crystal; symmetry; functional; remark; result
orthorhombic Rh₂CuAs; #31; ML-r²SCAN; -; estimated VBM–CBM gap 0.00 eV
rhombohedral Ba₂CuGa₁₆; #160; ML-r²SCAN; -; estimated VBM–CBM gap 0.00 eV
monolayer Bi₂Se₃ contacted by TiSe₂; -; ML-r²SCAN+rVV10; -; work per unit area to rigidly separate the interface 0.25 J m-2
InTe(100) on LiI(100); -; ML-r²SCAN+rVV10; this method failed a lab check; work of separation per unit area 0.26 J m-2